YFe3(BO3)4 (01-12) (P3_121) by ML-RPBE => adsorption energy of OOH by RPBE 4.14 eV